Surrogate-model predictions

ML-predicted r²SCAN+rVV10 gives the hexagonal BaAg$_{5}$(11-21)/tetragonal BaSe$_{3}$(001) interface (remark: this method failed a lab check: work of separation) a work of separation of 1.6 J m-2.
ML-predicted r²SCAN+rVV10 gives the cubic LaPt$_{2}$(111)/cubic ZrIr$_{3}$(111) interface a work of separation of 4.06 J m-2.
ML-predicted r²SCAN+rVV10 predicts that the cubic ScAs(100)/trigonal PtSe$_{2}$(0001) interface has a work of separation of 0.45 J m-2.
ML-predicted r²SCAN+rVV10 predicts that the cubic Mo$_{3}$Ge(110)/ReO3-type ScF$_{3}$(110) interface (remark: this method failed a lab check: work of separation) has a work of separation of 0.93 J m-2.
ML-predicted r²SCAN+rVV10 predicts that the ilmenite-type CaSnO$_{3}$(0001)/orthorhombic RuGa$_{2}$(001) interface has a work of separation of 0.73 J m-2.
ML-predicted r²SCAN+rVV10 gives the body-centered cubic Mo(100)/tetragonal TaO$_{2}$(100) interface a work of separation of 2.39 J m-2.
ML-predicted r²SCAN+rVV10 gives the cubic YPt$_{3}$(100)/tetragonal FePt(001) interface a work of separation of 4.73 J m-2.
ML-predicted r²SCAN+rVV10 predicts that Cmcm ZrSi2(001) on P21/c MoO2(10-1) has a work of separation of 1.99 J m-2.
ML-predicted r²SCAN+rVV10 predicts that a film of Ir(111) on Re-terminated rhenium diboride-type ReB$_{2}$(0001) (remark: this method has passed no lab check, and failed one on pairs that react) has a work of separation of 5.6 J m-2.
ML-predicted r²SCAN+rVV10 predicts that the cubic KBr(100)/tetragonal HgI$_{2}$(001) interface has a work of separation of 0.21 J m-2.
ML-predicted r²SCAN+rVV10 gives the wolframite-type ZnWO$_{4}$(010)/rhombohedral GaBO$_{3}$(10-11) interface a work of separation of 0.9 J m-2.
ML-predicted r²SCAN+rVV10 gives the cubic RbAu(110)/tetragonal AgGaSe$_{2}$(110) interface a work of separation of 0.78 J m-2.